# Estimates from a network trained on simulations for possibly hypothetical materials (not simulated directly)

crystal; space group; case; theory; remark; result
CsLiRe2O8; P-3m1; (01-17) surface, from the bulk band edges; ML-r2SCAN meta-GGA; -; ionization potential 8.23 eV
amorphous Rb0.15Ga0.05Ge0.23Te0.45Se0.12; -; -; ML-r2SCAN+D3; a learned potential made the glass; predicted band gap excluding tail states 1.22 eV
MnFePt9Au; Cm, #8; -; ML-r2SCAN meta-GGA; -; predicted E_gap 0.00 eV
Ti4AlC2Sb; P-6m2, #187; (0001) surface; ML-r2SCAN meta-GGA; -; workfunction 4.95 eV
Mg12InBi3Pt; C2, #5; -; ML-r2SCAN meta-GGA; -; rigidity modulus 21.0 GPa
VAsO4F; P212121; -; ML-HSE06 hybrid DFT; -; predicted E_gap 3.16 eV
hexagonal Tl(0001)/cubic FeRh(111) interface; -; -; ML-r2SCAN+rVV10; this method failed a lab check; work of separation 2.43 J m⁻²
Sr2Hf2O7; Imma, #74; neutral vacancy on the O sublattice, under oxygen-rich conditions; ML-r2SCAN meta-GGA; -; E_form 0.41 eV
NaScHf2S6; P-31m; Na on Hf's site; ML-DD-RSH-CAM; further charges may be stable; (0/+) CTL above the VBM 0.69 eV
AgScSe2; P-3m1, #164; As-on-Se substitution, defect formation energy minimized over growth conditions; ML-r2SCAN with HSE06 band edges; further charges may be stable; formation energy (EF = Eg/2) 0.97 eV
β-AlGaO3/β-(Al0.75Ga0.25)2O3 on β-Al0.25In0.25Ga1.5O3(001); -; -; an ML model of a dielectric-dependent hybrid + SOC; this method failed a lab check; VBM of β-AlGaO3 relative to β-Al1.5Ga0.5O3 0.19 eV
ZrCd2Al5; I4/mmm, #139; (1 1 4) surface; ML-r2SCAN meta-GGA; -; *CO adsorption energy ΔE from r2SCAN -1.30 eV
ZnAl2Te4; P-42m, #111; -; ML-r2SCAN meta-GGA; -; hole mass 0.60 mₑ
BaTe4In6; I-42m; -; ML-r2SCAN meta-GGA; -; unscreened plasma frequency 1.88 eV
amorphous As22Ge12Sb22S44; -; -; ML-r2SCAN meta-GGA; a learned potential made the glass; DC dielectric constant 14.5
GaAs/AlAsSb (Sb fraction 0.125) on Ge(110); -; -; ML-HSE06 + SOC; this method failed a lab check; CBM of AlAs0.875Sb0.125 relative to GaAs -0.01 eV
KAg2BS3; Pnma, #62; (0 1 1) surface; ML-r2SCAN+rVV10; -; ionization potential 4.64 eV
GaSb; F-43m, #216; interstitial Sb, defect formation energy minimized over growth conditions; ML-r2SCAN with HSE06 band edges; further charges may be stable; formation energy (EF = Eg/2) 3.52 eV
orthorhombic BaB2Se6(001)/cubic InAs(110) interface; -; -; ML-r2SCAN+rVV10; this method failed a lab check; work of separation 0.28 J m⁻²
ZrNbW; Imma, #74; -; ML-r2SCAN+rVV10; -; formation energy -0.03 eV atom⁻¹
CsAu2F7; C2/c, #15; S-on-F substitution; ML-HSE06 hybrid DFT; further charges may be stable; acceptor ionization energy (-/0) 3.17 eV
Ti2O(SbO4)2; P-1, #2; -; ML-r2SCAN meta-GGA; without LO-TO splitting; highest optical phonon frequency at Γ 882 cm-1
trigonal Ba5Ta4O15(0001)/trigonal Te(10-10) interface; -; -; ML-r2SCAN+rVV10; this method failed a lab check; work of separation 0.34 J m⁻²
YCo5 on AlN(000-1); -; -; ML-r2SCAN meta-GGA; -; γ_int 2.01 J m⁻²